ML-r2SCAN+rVV10 shifted to the HSE06 gap predicts that Na₂ZnSbH (P2₁/m) has a birefringence at long wavelengths of 0.6.
ML-r2SCAN+rVV10 shifted to the HSE06 gap gives Mg₂CdSe₃ (Cc) a birefringence at long wavelengths of 0.006.
ML-r2SCAN shifted to the HSE06 gap gives NbON (C2/m) a birefringence at long wavelengths of 0.24.
ML-r2SCAN shifted to the HSE06 gap gives RbNa₈In₃P₆ (Pnma) a birefringence at long wavelengths of 0.15.
ML-r2SCAN+rVV10 shifted to the HSE06 gap predicts that Si₁₃H₁₅NO₄ (P1̄) has a birefringence at long wavelengths of 0.15.
ML-r2SCAN shifted to the HSE06 gap predicts that LiPdGaO₄ (Imma) has a birefringence at long wavelengths of 0.15.
ML-r2SCAN shifted to the HSE06 gap predicts that Fr₂HfF₆ (P3̄m1) has a birefringence at long wavelengths of 0.011.
ML-r2SCAN+rVV10 shifted to the HSE06 gap gives Si₂₂H₁₆N₂O₁₄ (P1̄) a birefringence at long wavelengths of 0.14.
ML-r2SCAN+rVV10 shifted to the HSE06 gap predicts that Ba₄C₂HI (R3̄m) has a birefringence at long wavelengths of 0.17.
ML-r2SCAN+U shifted to the HSE06 gap predicts that Mg₃AlO₄ (Cmmm) has a birefringence at long wavelengths of 0.06.
ML-r2SCAN shifted to the HSE06 gap gives Sr₂Te₃O₈ (C2/c) a birefringence at long wavelengths of 0.11.
ML-r2SCAN shifted to the HSE06 gap predicts that Ca₃SmRhO₆ (R3̄c) has a birefringence at long wavelengths of 0.11.
ML-r2SCAN+rVV10 shifted to the HSE06 gap predicts that KRb3Na4Co4Sb8 (P-1) has a birefringence at long wavelengths of 0.6.
ML-r2SCAN+rVV10 shifted to the HSE06 gap gives C₆H₅NO₂V₃ (P2₁/c) a birefringence at long wavelengths of 0.4.
ML-r2SCAN+rVV10 shifted to the HSE06 gap predicts that BiC₃N₃H₆S₆ (P1̄) has a birefringence at long wavelengths of 0.3.
ML-r2SCAN+U shifted to the HSE06 gap gives Sr₃Y₂WO₉ (P1) a birefringence at long wavelengths of 0.011.